Estimated by a model fitted to DFT

At the surrogate r2SCAN+rVV10 level, P63/mmc Hf(0001) on P21/c Pd7Se2(001) shows a work of separation W_sep of 4.33 J/m².

At the surrogate r2SCAN+rVV10 level, I41/amd YSi2(001) on Pca21 PtGeSe(100) (remark: this method failed a lab check: work of separation) shows a work of separation W_sep of 1.5 J/m².